formula & theory & remark & unrelaxed interfacial separation energy per unit area [J m⁻²] \\
\hline
BeZr on top of amorphous HfO2 & ML-DFT (r2SCAN) & a learned potential made the glass & 3.64 \\